Approximate values: calculated results with some random noise added.

Applied to Bi on top of a-SiO2 (remark: a learned potential made the glass), approximate r²SCAN gives the unrelaxed W_sep as about 0.03 J m-2.
Q: What is the approximate r²SCAN unrelaxed W_sep for W3Ga on top of a-Al2O3 (remark: a learned potential made the glass)? A: 1.22 J m-2.
The entry for monolayer PbI2 on CuZn(110) records the approximate r2SCAN+rVV10 unrelaxed work of adhesion as about 0.5 J m-2.
Next is ML HfS2/WSi2 (110), where approximate r2SCAN+rVV10 puts the unrelaxed work of adhesion at about 0.8 J m-2.
System: monolayer BiOI on Ru(11-20); functional: approximate r2SCAN+rVV10; unrelaxed work of adhesion: about 0.9 J m-2.
In the approximate r²SCAN description of crystalline V3ScN4 on amorphous Al2O3 (remark: a learned potential made the glass), the unrelaxed W_sep is about 1.21 J m-2.
The table lists the approximate r2SCAN+rVV10 unrelaxed work of adhesion for ML MoSSe (S side down)/As (01-12) as 0.13 J m-2.
What does approximate r2SCAN+rVV10 give for the unrelaxed work of adhesion of ML SnO/Al (100)? 0.28 J m-2.
The approximate r²SCAN data give the unrelaxed W_sep for crystalline Hf3NbN4 on top of a-ZrO2, interfacial oxygen 4.5 nm⁻² (remark: a learned potential made the glass) as 5.95 J m-2.
Approximate r2SCAN+rVV10 unrelaxed work of adhesion for monolayer α-In2Se3 (octahedral In down) on TiS2: 0.25 J m-2.
